Estimates, from a fitted model

For each compound: ML-estimated thermal conductivity [W/(m K)]; ML-estimated atomic volume [Å³]; ML-estimated formation enthalpy [eV per atom]
KNa3CdSb2 = 1.06 34 -0.46
NiIn2SnSe6 (R3, No. 146) = 0.92 25 -0.50
Sc1.5Yb0.5Si2O7 = 5.2 11.9 -3.52
YMnSb = 2.86 23 -0.77
Ag3NbS3.9Se0.1 = 0.88 25 -0.52
Be0.88Zn0.12Te = 16.9 23 -0.49
Cd2SnSe4 (Pnma) = 1.20 28 -0.57
Zn6PSe5Cl = 1.55 23 -0.80